# ML estimates for possibly hypothetical materials

* Sr2Ir(OH)8 (P2_1/c, No. 14): ML-r2SCAN F_vib(1000 K) -54 meV/atom
* Sr3Al2P4 (C2/c, No. 15): ML-r2SCAN F_vib(1000 K) -347 meV/atom
* ZnMoF6 (P-1, No. 2): ML-r2SCAN+U F_vib(1000 K) -294 meV/atom
* K2Se2 (P-62m): ML-r2SCAN+rVV10 F_vib(1000 K) -507 meV/atom
* LaAg4Si (Cmmm): ML-r2SCAN F_vib(1000 K) -484 meV/atom
* RaCdS2 (Pnma, No. 62): ML-r2SCAN F_vib(1000 K) -476 meV/atom
* GdBO3 (P-1, No. 2): ML-r2SCAN F_vib(1000 K) -164 meV/atom
* Cs3BaCl7F7 (P2/c): ML-r2SCAN F_vib(1000 K) -443 meV/atom
* BaSrCa2O5 (P4/mmm, No. 123): ML-r2SCAN+U F_vib(1000 K) -308 meV/atom
* ZrFe4Ge3 (P4/mmm, No. 123): ML-r2SCAN F_vib(1000 K) -363 meV/atom
* Ga2O2F3 (C2/c, No. 15): ML-r2SCAN F_vib(1000 K) -219 meV/atom
* H27C26NO10 (P4/mmm, No. 123): ML-r2SCAN+rVV10 F_vib(1000 K) 44 meV/atom
* BiCu3O6 (Cmmm): ML-r2SCAN F_vib(1000 K) -230 meV/atom
* Cu6SiNi3Ag2O12 (P1): ML-r2SCAN+U F_vib(1000 K) -248 meV/atom
* CrMnFe4O8 (F-43m): ML-r2SCAN+U F_vib(1000 K) -204 meV/atom
* AcCr2Ag5O10 (Pbam, No. 55): ML-r2SCAN F_vib(1000 K) -316 meV/atom